Estimates for ideal, clean interfaces

- BaPdS2 (110) deposited on MgB4 (001): estimated r2SCAN+rVV10 ideal work of separation (W_sep) 0.93 J m⁻²
- ThNi2 (0001) deposited on Ti3Se4 (11-20): estimated r2SCAN+rVV10 ideal work of separation (W_sep) 2.01 J m⁻²
- Fm-3m Pt(100) on Fm-3m Co2MnSi(110): estimated r2SCAN+rVV10 ideal work of separation (W_sep) 4.73 J m⁻²
- MgF2 (100) deposited on Ba2PCl (10-14): estimated r2SCAN+rVV10 ideal work of separation (W_sep) 0.68 J m⁻²
- Pm-3n W(100) on Fm-3m LaMg3(110): estimated r2SCAN+rVV10 ideal work of separation (W_sep) 3.14 J m⁻²
- ZrN (100) deposited on Sc2Si2O7 (010): estimated r2SCAN+rVV10 (remark: this method failed a lab check: work of separation) ideal work of separation (W_sep) 1.68 J m⁻²
- hexagonal Co (10-11) deposited on AlTaO4 (010): estimated r2SCAN+rVV10 (remark: this method failed a lab check: work of separation) ideal work of separation (W_sep) 1.31 J m⁻²
- Os (10-11) deposited on CdP2 (100): estimated r2SCAN+rVV10 (remark: this method failed a lab check: work of separation) ideal work of separation (W_sep) 2.71 J m⁻²
- ZrRu (110) deposited on PdGa (100): estimated r2SCAN+rVV10 ideal work of separation (W_sep) 3.21 J m⁻²
- TiO (20-1) deposited on LaAsTe (101): estimated r2SCAN+rVV10 (remark: this method failed a lab check: work of separation) ideal work of separation (W_sep) 1.37 J m⁻²
- YB6 (111) deposited on ZrTe3 (001): estimated r2SCAN+rVV10 ideal work of separation (W_sep) 0.55 J m⁻²
- Ru (0001) deposited on PbF2 (110): estimated r2SCAN+rVV10 (remark: this method failed a lab check: work of separation) ideal work of separation (W_sep) 0.79 J m⁻²
- PbSe (111) deposited on HfSe2 (0001): estimated r2SCAN+rVV10 ideal work of separation (W_sep) 0.26 J m⁻²
- polar orthorhombic ZrO2 (100) deposited on cubic BN (100): estimated r2SCAN+rVV10 ideal work of separation (W_sep) 4.69 J m⁻²
- Pm-3m Ti3AlC(100) on Fdd2 Sr3As4(110): estimated r2SCAN+rVV10 (remark: this method failed a lab check: work of separation) ideal work of separation (W_sep) 2.44 J m⁻²
- P-6m2 LiPd(0001) on Fm-3m Au(100): estimated r2SCAN+rVV10 ideal work of separation (W_sep) 2.84 J m⁻²
- Pm-3m HoMg(100) on Pca21 ZrO2(100): estimated r2SCAN+rVV10 (remark: this method failed a lab check: work of separation) ideal work of separation (W_sep) 2.85 J m⁻²
- ZrH2 (101) deposited on NaMgF3 (010): estimated r2SCAN+rVV10 (remark: this method failed a lab check: work of separation) ideal work of separation (W_sep) 0.61 J m⁻²
- Ra (110) deposited on NiGe (101): estimated r2SCAN+rVV10 ideal work of separation (W_sep) 1.82 J m⁻²
- F-43m CuI(110) on Pnma LaLuO3(100): estimated r2SCAN+rVV10 ideal work of separation (W_sep) 0.92 J m⁻²
- P213 CoSi(100) on I4/mcm W2B(101): estimated r2SCAN+rVV10 ideal work of separation (W_sep) 4.75 J m⁻²
- Fe2B (101) deposited on RbDyS2 (10-11): estimated r2SCAN+rVV10 (remark: this method failed a lab check: work of separation) ideal work of separation (W_sep) 1.09 J m⁻²
- AuBr (001) deposited on Ca4Bi2O (001): estimated r2SCAN+rVV10 ideal work of separation (W_sep) 0.35 J m⁻²
- TaB2 (10-12) deposited on CuScS2 (11-20): estimated r2SCAN+rVV10 (remark: this method failed a lab check: work of separation) ideal work of separation (W_sep) 2.64 J m⁻²
- Rh (111) deposited on PdCu3 (111): estimated r2SCAN+rVV10 ideal work of separation (W_sep) 4.29 J m⁻²
- HgPo (110) deposited on Au (110): estimated r2SCAN+rVV10 ideal work of separation (W_sep) 1.64 J m⁻²
- R-3m Bi(0001) on Fd-3m YPt2(111): estimated r2SCAN+rVV10 ideal work of separation (W_sep) 1.82 J m⁻²
- Pt3Si (110) deposited on FeP2 (010): estimated r2SCAN+rVV10 (remark: this method failed a lab check: work of separation) ideal work of separation (W_sep) 3.15 J m⁻²
- TiAl3 (001) deposited on Co2MnSn (100): estimated r2SCAN+rVV10 ideal work of separation (W_sep) 4.59 J m⁻²
- YIr2 (100) deposited on cubic CdS (100): estimated r2SCAN+rVV10 (remark: this method failed a lab check: work of separation) ideal work of separation (W_sep) 2.24 J m⁻²
- Pt2Te3 (0001) deposited on YNi2 (110): estimated r2SCAN+rVV10 ideal work of separation (W_sep) 2 J m⁻²
- SrSnO3 (101) deposited on SrO (100): estimated r2SCAN+rVV10 ideal work of separation (W_sep) 1.21 J m⁻²